Machine-learning estimates, not calculations

Task: estimate the ML-estimated r2SCAN+rVV10 result for a film of ZnSe(110) [F4̄3m] on ZnGa₂Te₄(100) [I4̄].
Answer: work of separation 0.17 J/m²

Task: estimate the ML-estimated r2SCAN+rVV10 result for a film of HoTl(110) [Pm3̄m] on RbNdSe₂(101̄4) [R3̄m] (remark: this method failed a lab check: work of separation).
Answer: work of separation 0.88 J/m²

Task: estimate the ML-estimated r2SCAN+rVV10 result for a film of FePt(101) [P4/mmm] on La₂Pd₂O₅(110) [P4₂/m] (remark: this method failed a lab check: work of separation).
Answer: work of separation 1.81 J/m²

Q: What does ML-estimated r2SCAN+rVV10 give for Cmcm Zr3AlN(010) on Fm-3m Pt(110)?
A: The work of separation is 6.14 J/m².

Task: estimate the ML-estimated r2SCAN+rVV10 result for a film of Ti₈Se₃(001) [C2/m] on ZrPtGe(001) [Pnma].
Answer: work of separation 3.2 J/m²

Q: What does ML-estimated r2SCAN+rVV10 give for a film of YF₃(010) [Pnma] on ScPdSb(110) [F4̄3m]?
A: The work of separation is 0.78 J/m².

Q: What does ML-estimated r2SCAN+rVV10 give for a film of Re(101̄1) [P6₃/mmc] on SrCaSi(001) [Pnma] (remark: this method failed a lab check: work of separation)?
A: The work of separation is 2.49 J/m².

Q: What does ML-estimated r2SCAN+rVV10 give for a film of PaAs₂(001) [P4/nmm] on Zr₃AlN(001) [Cmcm]?
A: The work of separation is 2.36 J/m².